Estimates, from a fitted model

# ML-estimated volume per atom [Å³]
KCo₂P₃O₁₀ (P1̄) 12.5
BaHfCo₂Ge₂C 17.1
VH₁₀SN₃O₂ 9.3
LiInSi 20
Pr₃Sc₄As₃Se₁₈ 24
S₃Ir₅ 15.6
Sm4In21B10 19.4
NaZnBP₂O₁₁ 13.5
RbPSO₂ 22
NdMnH₃SO₇ 10.9
NdBe₁₃ 9.9
Sr₂Sb₄Se₁₃ 28
SrYb₂MnO₅ (P4̄b2) 13.1
Pr₉Bi₅F₅ 26
CsLi₁₂B₆N₂ 14.9
H₃C₇IOF₂ (P1̄) 13.6